# Properties predicted by machine learning for possibly hypothetical materials

With ML-DFT-r2SCAN, we obtain for Co2F3Ga4 in C2/m a minimum Drude plasma frequency over polarization directions of 0.7 eV.
Calculations on MgO2Sr in P3121 with ML-DFT-r2SCAN yield an estimated a_V (lowest direct gap) of -5.5 eV.
With ML-DFT-r2SCAN, we obtain for La3NiC in C2/m a Debye characteristic temperature of 167 K.
Calculations on NbTa3Te8 in Pmm2 with ML-r²SCAN+rVV10 yield an imaginary dielectric function ε_2 (interband only) at 1 eV of 13.